# Predictions of a model fitted to DFT for possibly hypothetical materials (not simulated directly)

[ML-r2SCAN meta-GGA] amorphous yttrium-germanium (46 at.% Y and 54 at.% Ge) (remark: a learned potential made the glass; the modulus is about 15% above a fully relaxed glass's): Young modulus = 72 GPa
[ML-r2SCAN meta-GGA] 3C-SiC (110)/Hf₃Si₂ interface: interfacial energy γ = 2.12 J m⁻²
[ML-r2SCAN+rVV10 with HSE06 band edges] film of Rh (001) on β-NaFeO2-structured MgSiN₂ (100): n-type barrier height = 3.45 eV
[ML-r2SCAN meta-GGA] NaPF₆ in R3̄: formation energy per atom = -3.01 eV/atom
[ML-r2SCAN meta-GGA] YFeCoRu₃ in P6̄m2: bare plasma frequency ω_pl = 3.62 eV
[ML-r2SCAN with HSE06's shift] amorphous La₂₉.₄Pb₁₃.₂O₅₇.₄ (remark: a learned potential made the glass; this method failed a lab check): predicted E_g (Tauc) = 2.92 eV
[ML-HSE06 hybrid DFT] Ba₃Y(RuO₃)₃ in R3̄: high-frequency dielectric constant = 6.22
[ML-r2SCAN meta-GGA] CeCCl in C2/m, (001) face: work function Φ = 4.26 eV